Estimated by a model fitted to DFT

Within ML-predicted r2SCAN+rVV10, CaFe2O4-type SrY2O4(001)/orthorhombic ScAlN2(010) [wurtzite (10-10)] is found to have a work of separation W_sep of 2.1 J/m².
cubic ZrIr3(100)/hexagonal AuSn(10-10) was studied in ML-predicted r2SCAN+rVV10, where its work of separation W_sep equals 3.2 J/m².
Al3Sc(111) on a NaTaO3(120) substrate was studied in ML-predicted r2SCAN+rVV10 (remark: this method failed a lab check: a work of adhesion's change between two substrates), where its work of separation W_sep equals 1.1 J/m².
Within ML-predicted r2SCAN+rVV10, Pt(111) on an Y2Si2O7(110) substrate (remark: this method failed a lab check: a work of adhesion's change between two substrates) is found to have a work of separation W_sep of 1.15 J/m².
Within ML-predicted r2SCAN+rVV10, rhombohedral Pt3Te4(0001)/hexagonal TaS2(0001) is found to have a work of separation W_sep of 0.45 J/m².
Within ML-predicted r2SCAN+rVV10, cubic MgPd(111)/rhombohedral RbTmS2(10-14) (remark: this method failed a lab check: work of separation) is found to have a work of separation W_sep of 1.1 J/m².
hexagonal MnAs(10-10)/CrB-type TaB(001) was studied in ML-predicted r2SCAN+rVV10, where its work of separation W_sep equals 2.58 J/m².
cubic Co2MnSi(111)/orthorhombic Pd3Te2(110) was studied in ML-predicted r2SCAN+rVV10, where its work of separation W_sep equals 3.14 J/m².
Within ML-predicted r2SCAN+rVV10, Ta(110) on a VSi-terminated V3Si(001) substrate (remark: this method has passed no lab check, and failed one on pairs that react) is found to have a work of separation W_sep of 4.9 J/m².
Within ML-predicted r2SCAN+rVV10, Fd-3m LuRh2(100) on I-42m Zr3GeO8(001) (remark: this method failed a lab check: work of separation) is found to have a work of separation W_sep of 2.75 J/m².
Within ML-predicted r2SCAN+rVV10, cubic K2PdCl6(111)/cubic Rb2PtCl6(111) is found to have a work of separation W_sep of 0.33 J/m².
Within ML-predicted r2SCAN+rVV10, cubic BAs(110)/hexagonal CaAgP(10-10) is found to have a work of separation W_sep of 1.24 J/m².
hexagonal NbAu2(11-20)/orthorhombic LaGaO3(100) was studied in ML-predicted r2SCAN+rVV10 (remark: this method failed a lab check: work of separation), where its work of separation W_sep equals 1.5 J/m².
Within ML-predicted r2SCAN+rVV10, hexagonal YCu5(0001)/cubic PbS(100) (remark: this method failed a lab check: work of separation) is found to have a work of separation W_sep of 1.87 J/m².
Within ML-predicted r2SCAN+rVV10, ε-Ni3N(11-21)/cubic Fe(110) is found to have a work of separation W_sep of 4.19 J/m².
cotunnite-type BaH2(100)/cubic InAs(111)A was studied in ML-predicted r2SCAN+rVV10, where its work of separation W_sep equals 1.05 J/m².